Machine-learning estimates, not calculations

| formula | space group | system | method | remark | result |
|---|---|---|---|---|---|
| α-quartz GeO2 | P3121 | interstitial Cu next to interstitial vanadium (V, which isn't a vacancy) | ML-estimated hybrid DFT (HSE06) | shallow levels aren't counted | donor level (+1/0) below E_c 1.36 eV |
| bixbyite In2O3 | - | Be_In-Y_In pair | estimated HSE06 | shallow levels aren't counted | energy of the +1/0 transition below the conduction band bottom 1.66 eV |
| wurtzite GaN | P63mc | complex of calcium substituting for gallium and tungsten substituting for gallium | surrogate HSE06 | shallow levels aren't counted | E_C − ε(+2/+1) 1.49 eV |
| rhombohedral LaAlO3 | - | nearest-neighbour configuration of one Cd atom in place of a host Al atom and an extra H atom between lattice sites | ML-predicted HSE06 | shallow levels aren't counted | +1/0 thermodynamic level below the CBM 4.82 eV |